amorphous HfO2 with a Ru3Pb overlayer was studied in ML-r²SCAN (remark: a learned potential made the glass), where its W_sep (unrelaxed) equals 0.37 J/m2.
amorphous HfO2 with a largely disordered HfIr overlayer, interfacial oxygen 7 nm⁻² was studied in ML-r²SCAN (remark: a learned potential made the glass), where its W_sep (unrelaxed) equals 4.04 J/m2.
Within ML-r²SCAN, amorphous Al2O3 with a crystalline RuPdN2 overlayer (remark: a learned potential made the glass) is found to have a W_sep (unrelaxed) of 1.26 J/m2.
Within ML-r²SCAN, amorphous SiO2 with a Mg3Si overlayer (remark: a learned potential made the glass) is found to have a W_sep (unrelaxed) of 1.30 J/m2.
Within ML-r²SCAN, amorphous Al2O3 with a Sb overlayer (remark: a learned potential made the glass) is found to have a W_sep (unrelaxed) of 0.23 J/m2.
Within ML-r²SCAN, amorphous SiO2 with a Zn3Ru overlayer (remark: a learned potential made the glass) is found to have a W_sep (unrelaxed) of 0.32 J/m2.
Within ML-r²SCAN, amorphous HfSiO4 with a Tc3Ni overlayer, interfacial oxygen 2 nm⁻² (remark: a learned potential made the glass) is found to have a W_sep (unrelaxed) of 1.39 J/m2.
Within ML-r²SCAN, amorphous ZrO2 with a largely disordered LuW overlayer, interfacial oxygen 7 nm⁻² (remark: a learned potential made the glass) is found to have a W_sep (unrelaxed) of 4.35 J/m2.
Within ML-r²SCAN, amorphous ZrO2 with a crystalline Ta3Zr overlayer, interfacial oxygen 7 nm⁻² (remark: a learned potential made the glass) is found to have a W_sep (unrelaxed) of 2.76 J/m2.
Within ML-r²SCAN, amorphous HfSiO4 with a crystalline Ti3WN4 overlayer (remark: a learned potential made the glass) is found to have a W_sep (unrelaxed) of 1.14 J/m2.
amorphous ZrO2 with a crystalline TiNb overlayer was studied in ML-r²SCAN (remark: a learned potential made the glass), where its W_sep (unrelaxed) equals 4.20 J/m2.
Within ML-r²SCAN, Au3N on amorphous SiO2 (remark: a learned potential made the glass) is found to have a W_sep (unrelaxed) of 0.39 J/m2.
Within ML-r²SCAN, amorphous SiO2 with a Sc3In overlayer (remark: a learned potential made the glass) is found to have a W_sep (unrelaxed) of 2.64 J/m2.
amorphous HfO2 with a RhLa overlayer was studied in ML-r²SCAN (remark: a learned potential made the glass), where its W_sep (unrelaxed) equals 2.72 J/m2.
Within ML-r²SCAN, crystalline Nb3YC4 on amorphous ZrO2 with 7 O/nm² between them (remark: a learned potential made the glass) is found to have a W_sep (unrelaxed) of 3.19 J/m2.
Within ML-r²SCAN, amorphous Al2O3 with a crystalline OsTi overlayer, interfacial oxygen 4.5 nm⁻² (remark: a learned potential made the glass) is found to have a W_sep (unrelaxed) of 3.07 J/m2.
Within ML-r²SCAN, amorphous SiO2 with a HfSc overlayer (remark: a learned potential made the glass) is found to have a W_sep (unrelaxed) of 3.64 J/m2.
Within ML-r²SCAN, amorphous Al2O3 with a largely disordered PdY overlayer (remark: a learned potential made the glass) is found to have a W_sep (unrelaxed) of 3.71 J/m2.
Within ML-r²SCAN, amorphous ZrO2 with a Sr3Co overlayer, interfacial oxygen 7 nm⁻² (remark: a learned potential made the glass) is found to have a W_sep (unrelaxed) of 3.07 J/m2.
amorphous Al2O3 with a crystalline Mn3Ca overlayer, interfacial oxygen 7 nm⁻² was studied in ML-r²SCAN (remark: a learned potential made the glass), where its W_sep (unrelaxed) equals 2.21 J/m2.
amorphous Al2O3 with a crystalline Cu3Pd overlayer was studied in ML-r²SCAN (remark: a learned potential made the glass), where its W_sep (unrelaxed) equals 0.91 J/m2.
amorphous HfO2 with an AlSn overlayer, interfacial oxygen 2 nm⁻² was studied in ML-r²SCAN (remark: a learned potential made the glass), where its W_sep (unrelaxed) equals 2.37 J/m2.
amorphous Al2O3 with a PbRu overlayer was studied in ML-r²SCAN (remark: a learned potential made the glass), where its W_sep (unrelaxed) equals 0.20 J/m2.
Within ML-r²SCAN, crystalline Ta3Pb on amorphous ZrO2 (remark: a learned potential made the glass) is found to have a W_sep (unrelaxed) of 2.58 J/m2.
Within ML-r²SCAN, amorphous Al2O3 with a W3Ir overlayer (remark: a learned potential made the glass) is found to have a W_sep (unrelaxed) of 2.52 J/m2.
amorphous ZrO2 with an Ag3Zr overlayer was studied in ML-r²SCAN (remark: a learned potential made the glass), where its W_sep (unrelaxed) equals 1.70 J/m2.
amorphous Al2O3 with a crystalline Ta3Al overlayer, interfacial oxygen 2 nm⁻² was studied in ML-r²SCAN (remark: a learned potential made the glass), where its W_sep (unrelaxed) equals 2.69 J/m2.
Within ML-r²SCAN, amorphous SiO2 with a W3Si overlayer (remark: a learned potential made the glass) is found to have a W_sep (unrelaxed) of 0.91 J/m2.
Within ML-r²SCAN, amorphous HfO2 with a crystalline V3AlN4 overlayer (remark: a learned potential made the glass) is found to have a W_sep (unrelaxed) of 1.98 J/m2.
Within ML-r²SCAN, Ir3W on amorphous ZrO2 with 2 O/nm² between them (remark: a learned potential made the glass) is found to have a W_sep (unrelaxed) of 2.73 J/m2.
amorphous Al2O3 with a crystalline Pt3Mo overlayer, interfacial oxygen 7 nm⁻² was studied in ML-r²SCAN (remark: a learned potential made the glass), where its W_sep (unrelaxed) equals 1.99 J/m2.
Within ML-r²SCAN, amorphous HfO2 with a Hf3W overlayer, interfacial oxygen 7 nm⁻² (remark: a learned potential made the glass) is found to have a W_sep (unrelaxed) of 3.17 J/m2.